Estimated by a model fitted to DFT

1. monoclinic HfO2, first-neighbour pair formed by Ag on the Hf sublattice and the Cu-on-Hf substitution: ML-estimated HSE06 (remark: shallow levels aren't counted) (0/-1) level measured from the valence band maximum 0.82 eV
2. sapphire (Al2O3), one Li atom in place of a host Al atom adjacent to a single Cl atom replacing O: estimated HSE06 pair binding energy at total charge -1 1.76 eV
3. 4H-SiC, Si-site S with an adjacent Si vacancy, q = -1: ML-HSE06 diffusion barrier 4.58 eV
4. monoclinic ZrO2 (P21/c), Sc_Zr-C_i complex: estimated HSE06 pair binding energy at total charge -2 0 eV